Estimates from a network trained on simulations for materials that may not exist

We ran ML-r2SCAN+rVV10 on melt-quenched amorphous Se-Te-Ga (38 at.% Te and 7 at.% Ga, balance Se) (remark: a learned potential made the glass) and found that its ρ is 5.0 g/cm³.
We ran ML-r2SCAN+rVV10 on melt-quenched amorphous W-Ge-O (cation ratio W:Ge = 90:10) (remark: a learned potential made the glass) and found that its ρ is 5.2 g/cm³.
We ran ML-r2SCAN+rVV10 on melt-quenched amorphous hafnium titanium aluminum oxide (Hf0.5Ti0.34Al0.16O1.92) (remark: a learned potential made the glass) and found that its ρ is 6.9 g/cm³.
When melt-quenched amorphous aluminum lutetium niobium oxide (Al0.61Lu0.23Nb0.16O1.66) is calculated with ML-r2SCAN+rVV10 (remark: a learned potential made the glass), the ρ is 5.1 g/cm³.
We ran ML-r2SCAN+rVV10 on amorphous Hf86Fe9Co5 oxide (remark: a learned potential made the glass) and found that its ρ is 9.1 g/cm³.
We ran ML-r2SCAN+rVV10 on melt-quenched amorphous Se-Te-Si (45 at.% Te and 4 at.% Si, balance Se) (remark: a learned potential made the glass) and found that its ρ is 5.0 g/cm³.
We ran ML-r2SCAN+rVV10 on amorphous Si84Ba16 oxynitride with 20% N (remark: a learned potential made the glass) and found that its ρ is 3.1 g/cm³.
We ran ML-r2SCAN+rVV10 on melt-quenched amorphous silicon phosphorus hafnium titanium oxide (Si0.41P0.34Hf0.2Ti0.05O2.17) (remark: a learned potential made the glass) and found that its ρ is 3.5 g/cm³.
When melt-quenched amorphous B-Ti-Fe (32 at.% Ti and 18 at.% Fe, balance B) is calculated with ML-r2SCAN meta-GGA (remark: a learned potential made the glass), the ρ is 5.3 g/cm³.
We ran ML-r2SCAN+rVV10 on melt-quenched amorphous tantalum silicon lanthanum oxide (Ta0.41Si0.35La0.24O2.085) (remark: a learned potential made the glass) and found that its ρ is 5.7 g/cm³.
We ran ML-r2SCAN+rVV10 on amorphous Zn44Zr29Ca16Ge11 oxide (remark: a learned potential made the glass) and found that its ρ is 5.0 g/cm³.
When amorphous Sb39Ge17Se26Te18 is calculated with ML-r2SCAN+rVV10 (remark: a learned potential made the glass), the ρ is 5.5 g/cm³.